Compound & Theory & Remark & E_form [eV/atom] \\
\hline
amorphous Ga₁₀In₉Ge₈Te₇₃ & ML-r²SCAN+rVV10 & a learned potential made the glass & -0.10 \\